Surrogate-model predictions

Formula & Symmetry & Case & Theory & Remark & Result \\
\hline
4H-SiC & - & pair made of antisite carbon on the silicon sublattice and selenium incorporated on the carbon sublattice (C_Si–Se_C) & ML-predicted HSE06 & shallow levels aren't counted & (+1/+2) CTL above the VBM 1.71 eV \\
monoclinic ordered Hf0.5Zr0.5O2 & Pc, #7 & pair made of indium incorporated on the zirconium sublattice and a manganese interstitial (In_Zr–Mn_i), ordered alloy structure & surrogate HSE06 & shallow levels aren't counted & (-2/-1) CTL above the VBM 4.67 eV \\
baddeleyite (ZrO2) & - & pair made of a chlorine interstitial and a hydrogen interstitial (Cl_i–H_i) & ML-estimated HSE06 & shallow levels aren't counted & (0/+1) CTL above the VBM 3.17 eV \\
α-Al2O3 & R-3c & interstitial N next to interstitial Na & ML-HSE06 & shallow levels aren't counted & (-2/0) CTL above the VBM 7.88 eV \\
β-Si3N4 & - & pair made of boron incorporated on the silicon sublattice and antisite nitrogen on the silicon sublattice (B_Si–N_Si) & ML-HSE06 & shallow levels aren't counted & (-6/-5) CTL above the VBM 5.74 eV \\
hexagonal La2O3 & P-3m1 & Al on La's site next to I on O's site & ML-estimated HSE06 & shallow levels aren't counted & (-1/+1) CTL above the VBM 4.68 eV \\
Si-I & - & pair made of a substitutional silver atom and a substitutional nitrogen atom (Ag_Si–N_Si) & surrogate HSE06 & shallow levels aren't counted & (0/+1) CTL above the VBM 0.19 eV \\
wurtzite GaN & P63mc & Lu on Ga's site next to Te on N's site & ML-predicted HSE06 & shallow levels aren't counted & (+1/+2) CTL above the VBM 0.39 eV \\
baddeleyite-type HfO2 & - & pair made of nitrogen incorporated on the oxygen sublattice and scandium incorporated on the hafnium sublattice (N_O–Sc_Hf) & surrogate HSE06 & shallow levels aren't counted & (+2/+3) CTL above the VBM 1.5 eV \\
bixbyite In2O3 & - & pair made of iron incorporated on the indium sublattice and a lithium interstitial (Fe_In–Li_i) & ML-estimated HSE06 & shallow levels aren't counted & (+1/+2) CTL above the VBM 0.21 eV \\
C & Fd-3m & I on C's site next to Te on C's site & ML-predicted HSE06 & shallow levels aren't counted & (+1/+2) CTL above the VBM 1.14 eV \\
ceria (CeO2) & - & pair made of boron incorporated on the cerium sublattice and a beryllium interstitial (B_Ce–Be_i) & ML-estimated HSE06 & shallow levels aren't counted & (-2/-1) CTL above the VBM 3.44 eV \\
h-BN & P63/mmc, #194 & pair made of antisite nitrogen on the boron sublattice and the nitrogen vacancy (N_B–V_N) & estimated HSE06 & shallow levels aren't counted & acceptor ionization energy (-1/0) 3.97 eV \\
MgO & Fm-3m & In on Mg's site next to a vacancy of O & ML-estimated HSE06 & shallow levels aren't counted & (0/+1) CTL above the VBM 5.75 eV \\
zircon-type ZrSiO4 & - & pair made of tantalum incorporated on the silicon sublattice and a nickel interstitial (Ta_Si–Ni_i) & estimated HSE06 & shallow levels aren't counted & acceptor ionization energy (-1/0) 5.38 eV \\
alpha-quartz GeO2 & - & pair made of hafnium incorporated on the germanium sublattice and scandium incorporated on the germanium sublattice (Hf_Ge–Sc_Ge) & ML-HSE06 & shallow levels aren't counted & (0/+1) CTL above the VBM 1.11 eV \\
α-quartz SiO2 & P3221 & Ca on Si's site next to interstitial O & surrogate HSE06 & shallow levels aren't counted & (-2/-1) CTL above the VBM 4.29 eV \\
w-AlN & - & pair made of arsenic incorporated on the nitrogen sublattice and a manganese interstitial (As_N–Mn_i) & surrogate HSE06 & shallow levels aren't counted & (+3/+4) CTL above the VBM 0.1 eV \\
2H-WSe2 & - & pair made of nitrogen incorporated on the selenium sublattice and a fluorine interstitial (N_Se–F_i) & ML-estimated HSE06 & shallow levels aren't counted & acceptor ionization energy (-1/0) 0.13 eV \\
rutile SnO2 & - & pair made of fluorine incorporated on the oxygen sublattice and silicon incorporated on the tin sublattice (F_O–Si_Sn) & estimated HSE06 & shallow levels aren't counted & (+1/+2) CTL above the VBM 0.11 eV \\
anatase TiO2 & I41/amd & Cl on O's site next to a vacancy of Ti & ML-HSE06 & shallow levels aren't counted & (-3/-1) CTL above the VBM 1.94 eV \\